# Output of a DFT surrogate for possibly hypothetical materials (not first-principles results)

[ML-r²SCAN] RbIn5S8 in C2/m (remark: without LO-TO splitting): top optical phonon = 350 cm⁻¹
[ML-r²SCAN] Mn3GeC in Cmcm: plasma frequency = 2.64 eV
[ML-r²SCAN] CaSi(PO4)2 in C2/m, (001) surface, from the bulk band edges: ionization potential = 4.97 eV
[ML-r²SCAN] rhombohedral Ca₂Ag₉In (112̄3) in R3̄m: surface energy = 0.85 J/m²
[ML-G0W0 with spin-orbit coupling] monoclinic Ti₄BeNb₂Zn₆O₂₀ in C2/c: predicted band gap = 4.29 eV
[ML-HSE06] monoclinic CuNbO₃ in C2/m, substitutional F impurity at the O site (remark: further charges may be stable): transition level above valence band (+1/0) = 1.68 eV
[ML-r²SCAN+rVV10] amorphous Al–Si–Y–O–N (17.5 at.% Al, 14.3 at.% Si, 8 at.% Y, 47 at.% O and 13.2 at.% N) (remark: a learned potential made the glass): formation energy = -2.81 eV/atom
[ML-r²SCAN] amorphous Al54Mo46 oxide (remark: a learned potential made the glass): static dielectric constant = 9.6
[ML-HSE06 + SOC] ZnₓCd₁₋ₓSe (x = 0.375)/In₀.₉₃₇₅Ga₀.₀₆₂₅As₀.₅₆₂₅P₀.₄₃₇₅ heterojunction, pseudomorphic on AlAs₀.₄₃₇₅Sb₀.₅₆₂₅(001) (remark: this method failed a lab check): hole barrier from the first layer into the second = -0.65 eV
[ML-r²SCAN] V₂B₃ on a GaSb(001) substrate: interface energy = 1.83 J/m²
[ML-r²SCAN] trigonal Zr₂In (101̄2) in P3̄m1: work function = 3.96 eV
[ML-r²SCAN] Y3Mn2Pd in P4/mmm: shear modulus = 31.4 GPa